At the ML-DFT (r2SCAN) level, CaMg on top of a-Al₂O₃, with 2 O/nm² at the interface (remark: a learned potential made the glass; this method failed a lab check) shows a gate electrode EWF of 3.24 eV. At the ML-r2SCAN+rVV10 with HSE06 band edges level, Ca vacancy in InCaTe (space group R-3m) (in the growth that favours it most) (remark: further charges may be stable) shows a ΔH_f (E_F = E_VBM + E_g/2) of 0.66 eV. At the ML-DFT (r2SCAN) level, the PdGe/BeTe(110) interface shows an interfacial energy of 1.05 J/m². According to ML-r2SCAN+rVV10 with HSE06 band edges, Tl(0001) on top of rhombohedral trifluoride-structured AlF₃(112̄0) has an electron Schottky barrier of 1.03 eV.